Provenance: each value below was estimated by a machine-learned model emulating the named method, and none was calculated or measured. Some random noise has been added.

The value we adopt for the surrogate r2SCAN impurity-modified work of separation of osmium(0001) on niobium pentoxide (111) (B-type pentoxide type) with an amount of H equivalent to 0.38 ML where the two meet (remark: not checked against measurements) is about 1.0 J/m2.
The predicted binding energy (neutral pair from neutral constituents, energy cost of separating the pair) for interstitial H next to interstitial Sc in diamond cubic Si (Fd-3m), using surrogate HSE06, is about 1.42 eV.
In the surrogate r2SCAN description of substitutional S at the junction of WNi$_4$ (relaxed from COD 1523560) and silicon(110) (remark: an idealized interface), the best-site segregation energy (interface minus semiconductor interior) is about -2.50 eV.
In surrogate HSE06, the incremental binding energy (separate cluster and interstitial minus the combined complex, all neutral) associated with a complex of one vacancy and four Al on adjoining lattice sites in diamond cubic Si (Fd-3m) after capturing the Cl interstitial is 5.3 eV.
Question: For zinc-site iron complexed with zinc-site hafnium in cubic zinc monoselenide, what is the association energy (neutral defects, energy cost of separating the pair) in surrogate HSE06? Answer: 1.1 eV.
Going by surrogate r2SCAN, the work of separation (relaxed separated slabs minus the joined interface, per unit area, with the impurity on its preferred side) for titanium nitride (001) on rhenium diboride (11-20) (rhenium diboride type) with Mg at an areal density of 9.8 nm^-2 where the two meet (remark: not checked against measurements) should be 1.1 J/m2.
Based on surrogate HSE06, the E_bind (isolated defects minus complex) for neutral pair from neutral constituents for the Hf-H pair (Hf(i)–H(Si)) in diamond cubic Si (Fd-3m, No. 227) is estimated at 2.87 eV.
